ML-r2SCAN predicts that FeCo$_4$Pt$_4$ (space group C2/m) has a v$_t$ of 2.34 km s⁻¹. ML-r²SCAN+rVV10 gives HfGeSe$_3$ (space group R$\bar{3}$) a v$_t$ of 1.64 km s⁻¹. ML-r2SCAN predicts that Y$_6$Zn$_{23}$Si (space group Fm$\bar{3}$m) has a v$_t$ of 2.67 km s⁻¹. ML-r2SCAN predicts that La$_2$MgZn$_8$Ga (space group P$\bar{4}$m2) has a v$_t$ of 2.40 km s⁻¹. ML-r2SCAN gives LiCu2AlSe4 (space group I-42m) a v$_t$ of 1.61 km s⁻¹. ML-r2SCAN predicts that Y$_2$MgV$_2$ (space group R$\bar{3}$m) has a v$_t$ of 2.43 km s⁻¹. ML-r2SCAN predicts that TaCuSi (space group Pnma) has a v$_t$ of 3.13 km s⁻¹. ML-r2SCAN predicts that Ac2Y3Ge2 (space group P-3) has a v$_t$ of 2.07 km s⁻¹. ML-r2SCAN predicts that Zr$_6$IrZn (space group I4/mmm) has a v$_t$ of 2.35 km s⁻¹. ML-r²SCAN+rVV10 gives PdV$_2$S$_6$ (space group C2/m) a v$_t$ of 2.48 km s⁻¹. ML-r²SCAN+rVV10 gives La$_6$NiTe$_5$ (space group C2/m) a v$_t$ of 2.09 km s⁻¹. ML-r2SCAN gives Pd$_2$PtGa$_8$ (space group C2/m) a v$_t$ of 2.03 km s⁻¹. ML-r2SCAN predicts that Y$_3$BeIn$_2$Ge$_2$B$_2$ (space group P$\bar{6}$m2) has a v$_t$ of 3.22 km s⁻¹. ML-r2SCAN gives Ce4BiSb2Mg (space group P2/m) a v$_t$ of 2.05 km s⁻¹. ML-r2SCAN predicts that Mg2NbGaBN5 (space group Pmn21) has a v$_t$ of 4.24 km s⁻¹. ML-r2SCAN gives LaCuGe$_2$ (space group P4/mmm) a v$_t$ of 2.53 km s⁻¹. ML-r2SCAN predicts that Y$_3$Zr$_2$B$_2$ (space group Cmmm) has a v$_t$ of 3.04 km s⁻¹. ML-r2SCAN gives La$_3$Cu$_4$Sn$_4$ (space group Immm) a v$_t$ of 2.48 km s⁻¹. ML-r2SCAN predicts that Ce$_2$Pd$_2$Ga (space group C2/c) has a v$_t$ of 1.71 km s⁻¹. ML-r2SCAN predicts that Y$_3$Ti$_4$Pt$_2$ (space group C2/m) has a v$_t$ of 2.21 km s⁻¹. ML-r2SCAN predicts that Y2Ga3BiS6 (space group C2/m) has a v$_t$ of 2.25 km s⁻¹. ML-r2SCAN predicts that Pd$_8$Sn$_2$Se (space group C2/m) has a v$_t$ of 1.68 km s⁻¹. ML-r2SCAN gives Sr$_4$TiZn$_2$ (space group R$\bar{3}$m) a v$_t$ of 1.74 km s⁻¹. ML-r2SCAN predicts that LaPd$_3$Si$_2$ (space group P6/mmm) has a v$_t$ of 2.44 km s⁻¹.